La on Mg's site in SrMgO2 [Cmcm] was studied in ML-DD-RSH-CAM (remark: further charges may be stable), where its E(0/-) - E_VBM equals 6.6 eV. Within ML-r2SCAN with HSE06 band edges, Ge on As's site in RhSbAs [P21/c] (remark: further charges may be stable) is found to have an E(0/-) - E_VBM of 0.0 eV.